Neural-network predictions for real and hypothetical materials (not calculations)

With ML-r2SCAN, we obtain for the (001) surface of SrBi2O6 (Fddd) an E_surf of 0.79 J m⁻². Calculations on the (10-17) face of Ag₅Si₂ (R-3m) with ML-r2SCAN yield an E_surf of 0.73 J m⁻². Calculations on the (103) face of ScMgZr (I4mm) with ML-r2SCAN yield an E_surf of 1.31 J m⁻². Calculations on the (10-11) surface of CaAl2OsN4 (R-3m) with ML-r2SCAN yield an E_surf of 1.56 J m⁻². Calculations on the (11-20) face of Li₃Pd₂Be₁₃ (P-6m2) with ML-r2SCAN yield an E_surf of 1.83 J m⁻². With ML-r2SCAN, we obtain for the (10-11) face of BeAl₂Sb₂O₉ (R-3c) an E_surf of 1.56 J m⁻². With ML-r2SCAN+rVV10, we obtain for the (010) face of La₃InO (Ama2) an E_surf of 0.95 J m⁻². Calculations on the (130) face of TiCd₂C₃ (Immm) with ML-r2SCAN yield an E_surf of 0.57 J m⁻². With ML-r2SCAN, we obtain for the (31-1) face of CaIrGaAl (C2/m) an E_surf of 1.12 J m⁻². With ML-r2SCAN, we obtain for the (100) face of Re₉O (Im-3m) an E_surf of 2.52 J m⁻². Calculations on the (110) face of Ba₂Mn(AsO₄)₂ (P2₁/c) with ML-r2SCAN+U yield an E_surf of 0.61 J m⁻². Calculations on the (110) face of BaW₄O₁₂ (Im-3m) with ML-r2SCAN yield an E_surf of 1.11 J m⁻². With ML-r2SCAN, we obtain for the (111) face of CuTe₃ (Pm-3m) an E_surf of 0.20 J m⁻². Calculations on the (001) face of Zr₃PbSnC₂ (P2/m) with ML-r2SCAN yield an E_surf of 0.32 J m⁻². Calculations on the (11-20) face of Hf₄ZnTl₂C₂ (R3m) with ML-r2SCAN yield an E_surf of 1.73 J m⁻². With ML-r2SCAN, we obtain for the (01-11) face of Y₆PdMg₂ (R-3m) an E_surf of 1.03 J m⁻².